Machine-learning estimates, not calculations

formula, case, functional, remark, ε(1+/0) − Ev [eV]
Si (silicon), Mn interstitial complexed with substitutional Al, surrogate HSE, shallow levels aren't counted, 0.88